Estimates for ideal, clean interfaces

With ML-estimated r2SCAN+rVV10, we obtain for Fm-3m La(110) with a Cmcm ZrSi2(021) overlayer an interfacial work of separation of 2.7 J/m².